Approximate values from a learned model for possibly hypothetical materials

the junction between β-Ga₂O₃ and β-(AlₓGa₁₋ₓ)₂O₃ (x = 0.75) on a (010) β-In₀.₂₅Ga₁.₇₅O₃ substrate was studied in an ML model of a dielectric-dependent hybrid + spin-orbit coupling (remark: this method failed a lab check), where its conduction-band offset (β-Al₁.₅Ga₀.₅O₃ minus β-Ga₂O₃) equals 1.4 eV. Within an ML model of a dielectric-dependent hybrid + spin-orbit coupling, the junction between PbSnO₃ and Ba₀.₅Sr₀.₅Zr₀.₂₅Sn₀.₇₅O₃ on a (001) CaSnO₃ substrate (remark: this method failed a lab check) is found to have a conduction-band offset (Ba₀.₅Sr₀.₅Zr₀.₂₅Sn₀.₇₅O₃ minus PbSnO₃) of 1.1 eV. Within an ML model of a dielectric-dependent hybrid + spin-orbit coupling, the junction between BaₓCa₁₋ₓZrO₃ (x = 0.5) and SrₓPb₁₋ₓSnO₃ (x = 0.5) on a (001) SrSnO₃ substrate (remark: this method failed a lab check) is found to have a conduction-band offset (Sr₀.₅Pb₀.₅SnO₃ minus Ba₀.₅Ca₀.₅ZrO₃) of -1.4 eV. the junction between β-Al₀.₇₅In₀.₅Ga₀.₇₅O₃ and β-(AlₓGa₁₋ₓ)₂O₃ (x = 0.125) on a (001) β-Al₁.₂₅In₀.₂₅Ga₀.₅O₃ substrate was studied in an ML model of a dielectric-dependent hybrid + spin-orbit coupling (remark: this method failed a lab check), where its conduction-band offset (β-Al₀.₂₅Ga₁.₇₅O₃ minus β-Al₀.₇₅In₀.₅Ga₀.₇₅O₃) equals 0.2 eV. Within an ML model of a dielectric-dependent hybrid + spin-orbit coupling, the junction between β-AlInO₃ and β-Ga₂O₃ on a (−201) β-Al₁.₅Ga₀.₅O₃ substrate (remark: this method failed a lab check) is found to have a conduction-band offset (β-Ga₂O₃ minus β-AlInO₃) of -0.2 eV. Within an ML model of a dielectric-dependent hybrid + spin-orbit coupling, CaGeS3/BiScO3 on SrTiO3(001) (remark: this method failed a lab check) is found to have a conduction-band offset (BiScO₃ minus CaGeS₃) of 0.5 eV. YInO3/Ba0.5Ca0.5SnO3 on SrTiO3(001) was studied in an ML model of a dielectric-dependent hybrid + spin-orbit coupling (remark: this method failed a lab check), where its conduction-band offset (Ba₀.₅Ca₀.₅SnO₃ minus YInO₃) equals -1.5 eV. the junction between SrₓPb₁₋ₓHfO₃ (x = 0.5) and LaScₓY₁₋ₓO₃ (x = 0.25) on a (001) AgNbO₃ substrate was studied in an ML model of a dielectric-dependent hybrid + spin-orbit coupling (remark: this method failed a lab check), where its conduction-band offset (LaSc₀.₂₅Y₀.₇₅O₃ minus Sr₀.₅Pb₀.₅HfO₃) equals 2.1 eV. Ba0.5Sr0.5HfO3/La0.5Bi0.5InO3 on KNbO3(001) was studied in an ML model of a dielectric-dependent hybrid + spin-orbit coupling (remark: this method failed a lab check), where its conduction-band offset (La₀.₅Bi₀.₅InO₃ minus Ba₀.₅Sr₀.₅HfO₃) equals -0.7 eV. Within an ML model of a dielectric-dependent hybrid + spin-orbit coupling, the junction between β-Al₀.₅In₀.₂₅Ga₁.₂₅O₃ and β-(AlₓGa₁₋ₓ)₂O₃ (x = 0.25) on a (010) β-Al₁.₅Ga₀.₅O₃ substrate (remark: this method failed a lab check) is found to have a conduction-band offset (β-Al₀.₅Ga₁.₅O₃ minus β-Al₀.₅In₀.₂₅Ga₁.₂₅O₃) of 0.3 eV. the junction between PbGeO₃ and LaAlₓSc₁₋ₓO₃ (x = 0.25) on a (001) LaAlO₃ substrate was studied in an ML model of a dielectric-dependent hybrid + spin-orbit coupling (remark: this method failed a lab check), where its conduction-band offset (LaAl₀.₂₅Sc₀.₇₅O₃ minus PbGeO₃) equals 3.9 eV. the junction between BaₓCa₁₋ₓTiO₃ (x = 0.5) and LaAlₓSc₁₋ₓO₃ (x = 0.5) on a (001) PrScO₃ substrate was studied in an ML model of a dielectric-dependent hybrid + spin-orbit coupling (remark: this method failed a lab check), where its conduction-band offset (LaAl₀.₅Sc₀.₅O₃ minus Ba₀.₅Ca₀.₅TiO₃) equals 2.7 eV. β-AlGaO3/β-Al0.25In0.25Ga1.5O3 on β-In0.25Ga1.75O3(010) was studied in an ML model of a dielectric-dependent hybrid + spin-orbit coupling (remark: this method failed a lab check), where its conduction-band offset (β-Al₀.₂₅In₀.₂₅Ga₁.₅O₃ minus β-AlGaO₃) equals -1.0 eV. PbZrO3/Ba0.5Sr0.5Zr0.25Sn0.75O3 on KTaO3(001) was studied in an ML model of a dielectric-dependent hybrid + spin-orbit coupling (remark: this method failed a lab check), where its conduction-band offset (Ba₀.₅Sr₀.₅Zr₀.₂₅Sn₀.₇₅O₃ minus PbZrO₃) equals 0.7 eV. the junction between SrHfₓTi₁₋ₓO₃ (x = 0.5) and NaSbO₃ on a (001) LaScO₃ substrate was studied in an ML model of a dielectric-dependent hybrid + spin-orbit coupling (remark: this method failed a lab check), where its conduction-band offset (NaSbO₃ minus SrHf₀.₅Ti₀.₅O₃) equals -2.4 eV. the junction between SrHfO₃ and KTaₓNb₁₋ₓO₃ (x = 0.25) on a (001) BaSn₀.₇₅Ge₀.₂₅O₃ substrate was studied in an ML model of a dielectric-dependent hybrid + spin-orbit coupling (remark: this method failed a lab check), where its conduction-band offset (KTa₀.₂₅Nb₀.₇₅O₃ minus SrHfO₃) equals -2.9 eV. NaNb0.75Sb0.25O3/CaHfO3 on CaSnO3(001) was studied in an ML model of a dielectric-dependent hybrid + spin-orbit coupling (remark: this method failed a lab check), where its conduction-band offset (CaHfO₃ minus NaNb₀.₇₅Sb₀.₂₅O₃) equals 2.9 eV. SrSnO3/LaAl0.25Y0.75O3 on BaSnO3(001) was studied in an ML model of a dielectric-dependent hybrid + spin-orbit coupling (remark: this method failed a lab check), where its conduction-band offset (LaAl₀.₂₅Y₀.₇₅O₃ minus SrSnO₃) equals 3.2 eV. Within an ML model of a dielectric-dependent hybrid + spin-orbit coupling, the junction between BaSnₓGe₁₋ₓO₃ (x = 0.5) and BaZrₓSn₁₋ₓO₃ (x = 0.75) on a (001) Sr₀.₅Ca₀.₅ZrO₃ substrate (remark: this method failed a lab check) is found to have a conduction-band offset (BaZr₀.₇₅Sn₀.₂₅O₃ minus BaSn₀.₅Ge₀.₅O₃) of 3.5 eV. Within an ML model of a dielectric-dependent hybrid + spin-orbit coupling, the junction between β-(InₓGa₁₋ₓ)₂O₃ (x = 0.25) and β-Al₁.₂₅In₀.₅Ga₀.₂₅O₃ on a (−201) β-In₀.₂₅Ga₁.₇₅O₃ substrate (remark: this method failed a lab check) is found to have a conduction-band offset (β-Al₁.₂₅In₀.₅Ga₀.₂₅O₃ minus β-In₀.₅Ga₁.₅O₃) of 0.8 eV. Within an ML model of a dielectric-dependent hybrid + spin-orbit coupling, the junction between β-Al₀.₅In₀.₂₅Ga₁.₂₅O₃ and β-(AlₓGa₁₋ₓ)₂O₃ (x = 0.375) on a (001) β-Al₀.₂₅Ga₁.₇₅O₃ substrate (remark: this method failed a lab check) is found to have a conduction-band offset (β-Al₀.₇₅Ga₁.₂₅O₃ minus β-Al₀.₅In₀.₂₅Ga₁.₂₅O₃) of 0.5 eV. Within an ML model of a dielectric-dependent hybrid + spin-orbit coupling, the junction between BiGaO₃ and LaAlₓLu₁₋ₓO₃ (x = 0.75) on a (001) K₀.₅Ag₀.₅NbO₃ substrate (remark: this method failed a lab check) is found to have a conduction-band offset (LaAl₀.₇₅Lu₀.₂₅O₃ minus BiGaO₃) of 2.2 eV. the junction between β-(InₓGa₁₋ₓ)₂O₃ (x = 0.25) and β-(AlₓGa₁₋ₓ)₂O₃ (x = 0.75) on a (001) β-Al₀.₂₅In₀.₅Ga₁.₂₅O₃ substrate was studied in an ML model of a dielectric-dependent hybrid + spin-orbit coupling (remark: this method failed a lab check), where its conduction-band offset (β-Al₁.₅Ga₀.₅O₃ minus β-In₀.₅Ga₁.₅O₃) equals 1.4 eV. the junction between KSbO₃ and LaScO₃ on a (001) Ba₀.₅Pb₀.₅TiO₃ substrate was studied in an ML model of a dielectric-dependent hybrid + spin-orbit coupling (remark: this method failed a lab check), where its conduction-band offset (LaScO₃ minus KSbO₃) equals 3.9 eV. β-Al1.5In0.5O3/β-Al1.5Ga0.5O3 on β-Al0.25Ga1.75O3(010) was studied in an ML model of a dielectric-dependent hybrid + spin-orbit coupling (remark: this method failed a lab check), where its conduction-band offset (β-Al₁.₅Ga₀.₅O₃ minus β-Al₁.₅In₀.₅O₃) equals 0.7 eV. Within an ML model of a dielectric-dependent hybrid + spin-orbit coupling, the junction between β-Al₀.₅In₀.₂₅Ga₁.₂₅O₃ and β-Al₁.₂₅In₀.₅Ga₀.₂₅O₃ on a (001) β-Al₀.₅Ga₁.₅O₃ substrate (remark: this method failed a lab check) is found to have a conduction-band offset (β-Al₁.₂₅In₀.₅Ga₀.₂₅O₃ minus β-Al₀.₅In₀.₂₅Ga₁.₂₅O₃) of 0.2 eV. the junction between NaTaO₃ and BaTiO₃ on a (001) SrTiO₃ substrate was studied in an ML model of a dielectric-dependent hybrid + spin-orbit coupling (remark: this method failed a lab check), where its conduction-band offset (BaTiO₃ minus NaTaO₃) equals -0.5 eV. Within an ML model of a dielectric-dependent hybrid + spin-orbit coupling, BiGa0.75Sc0.25O3/Ba0.5Sr0.5Sn0.25Ti0.75O3 on Ba0.5Pb0.5Ti0.25Ge0.75O3(001) (remark: this method failed a lab check) is found to have a conduction-band offset (Ba₀.₅Sr₀.₅Sn₀.₂₅Ti₀.₇₅O₃ minus BiGa₀.₇₅Sc₀.₂₅O₃) of -0.7 eV. Within an ML model of a dielectric-dependent hybrid + spin-orbit coupling, the junction between AgTaₓNb₁₋ₓO₃ (x = 0.5) and LaScO₃ on a (001) PrScO₃ substrate (remark: this method failed a lab check) is found to have a conduction-band offset (LaScO₃ minus AgTa₀.₅Nb₀.₅O₃) of 2.8 eV. the junction between SrₓPb₁₋ₓHfO₃ (x = 0.5) and LaₓY₁₋ₓScO₃ (x = 0.5) on a (001) Ba₀.₅Pb₀.₅Sn₀.₅Ti₀.₅O₃ substrate was studied in an ML model of a dielectric-dependent hybrid + spin-orbit coupling (remark: this method failed a lab check), where its conduction-band offset (La₀.₅Y₀.₅ScO₃ minus Sr₀.₅Pb₀.₅HfO₃) equals 1.4 eV. the junction between β-AlInₓGa₁₋ₓO₃ (x = 0.25) and β-(AlₓIn₁₋ₓ)₂O₃ (x = 0.75) on a (001) β-AlGaO₃ substrate was studied in an ML model of a dielectric-dependent hybrid + spin-orbit coupling (remark: this method failed a lab check), where its conduction-band offset (β-Al₁.₅In₀.₅O₃ minus β-AlIn₀.₂₅Ga₀.₇₅O₃) equals 0.2 eV. Within an ML model of a dielectric-dependent hybrid + spin-orbit coupling, the junction between BaHfₓTi₁₋ₓO₃ (x = 0.75) and PbZrₓSn₁₋ₓO₃ (x = 0.75) on a (001) PrScO₃ substrate (remark: this method failed a lab check) is found to have a conduction-band offset (PbZr₀.₇₅Sn₀.₂₅O₃ minus BaHf₀.₇₅Ti₀.₂₅O₃) of -0.3 eV.